Neural-network predictions (not calculations)

With ML-r²SCAN, we obtain for AgMnSe₂ (11-20) (space group R3m, rhombohedral) a r2SCAN-calculated chlorine adsorption energy ΔE_Cl of -0.2 eV.
With ML-r²SCAN with HSE06 band edges, we obtain for a film of PtBi on H-terminated diamond(111) (remark: this method failed a lab check) a Schottky barrier Φn of 4.8 eV.
With ML-r²SCAN+rVV10 with HSE06 band edges, we obtain for I41md NbP(101) on P63/mmc CuAlO2(10-10) (remark: this method failed a lab check) a Schottky barrier Φn of 1.5 eV.
Calculations on Au₉Ca₂SnTi₈W₁₆ (space group I4/mmm, tetragonal) with ML-r²SCAN+rVV10, quasi-harmonic to first order yield a direction-averaged linear expansion coefficient αL(300 K) computed with the r2SCAN functional of 8 10⁻⁶/K.
Calculations on the (110) surface of PtInSi2 (space group P1) with ML-r²SCAN yield a specific surface energy of 0.9 J m⁻².
With ML-r²SCAN, we obtain for a neutral Fe vacancy in Pu5Fe3 (space group I4/mcm) (Fe-rich) a formation energy of 0.9 eV.
With ML-r²SCAN, we obtain for CaP₄Ru₆ (space group P6/mmm, hexagonal) a heat of formation of -0.7 eV per atom.
With ML-DD-RSH-CAM with spin-orbit coupling, we obtain for AlRb₃Se₃ (space group C2/m, monoclinic) an estimated band gap Eg of 4.5 eV.
With ML-r²SCAN+rVV10 with HSE06 band edges, we obtain for monoclinic V₂O₅(001)/TiO₂(101) (P4₂/mnm), fit 2 a hole barrier from V₂O₅ into TiO₂ of -1.9 eV.
Calculations on AgCaLaPd (110) (space group F-43m, cubic) with an ML model of the study of adsorption in HSE06 (starting from r²SCAN's structures) yield an adsorption energy E_ads of C at the HSE06 level of 2.8 eV.
With an ML model of the study of adsorption in HSE06 (starting from r²SCAN's structures), we obtain for Au₂Co₇Ru (010) (space group P-1, triclinic) an adsorption energy E_ads of H at the HSE06 level of -0.3 eV.
Calculations on the Ru(10-10)/ML InSe junction with ML-r²SCAN+rVV10 yield an unrelaxed interfacial cleavage energy of 3.7 J m⁻².
Calculations on AgF₆Mg (space group P-1, triclinic) (for T = 300 K) with ML-r²SCAN yield an isotopically pure lattice thermal conductivity of 6 W/m-K.
Calculations on Au₄MgZn₃ (space group Imm2, orthorhombic) with ML-r²SCAN yield a heat of formation of -0.3 eV per atom.
With ML-r²SCAN+rVV10, we obtain for InNCl6 (space group Pbcm) a hole eff. mass of 6 m₀.
With ML-r²SCAN, we obtain for the (2-1-13) surface of Ca2YAg4Pt (space group R-3) a r2SCAN-calculated oxygen adsorption energy ΔE_O of -1.9 eV.